According to ML-DFT (r2SCAN), the calcium iridium carbide Ca2IrC (P4/mmm) has a plasma frequency of 4.60 eV.
According to ML-DFT (r2SCAN), LaMn2GeSi (Amm2) has a plasma frequency of 1.50 eV.
At the ML-r2SCAN, from the Fermi surface level, Y7CrGe2Pt12Au2 (P4/mmm) shows a mean plasma frequency of 3.16 eV.
According to ML-r2SCAN+U, Fe3Nb(PO4)6 (R3) has a plasma frequency of 0.50 eV.